Estimates for ideal, clean interfaces

At the ML-r2SCAN+rVV10 level, hexagonal Ti₂AlC(0001)/4H SiC(0001)B (remark: this method failed a lab check: work of separation) shows a work of separation of 6.49 J/m².
At the ML-r2SCAN+rVV10 level, hexagonal Ti₂GaC(0001)/rock-salt CdO(100) (remark: this method failed a lab check: work of separation) shows a work of separation of 5.2 J/m².
According to ML-r2SCAN+rVV10, Pm-3m Ti3AlN(100) on Fm-3m CaTe(100) (remark: this method failed a lab check: work of separation) has a work of separation of 0.8 J/m².
At the ML-r2SCAN+rVV10 level, orthorhombic LaRh(001)/cubic BN(110) (remark: this method failed a lab check: work of separation) shows a work of separation of 1.56 J/m².